# Learned estimates of DFT results

Q: What does ML-HSE06 hybrid DFT give for a C substitutional on N ($\mathrm{C_{N}}$) in Zn$_6$TiZr$_3$Hf$_2$N$_{12}$ [P31m] (remark: further charges may be stable)?
A: The transition level ε(0/-) measured from the VBM is 0.48 eV.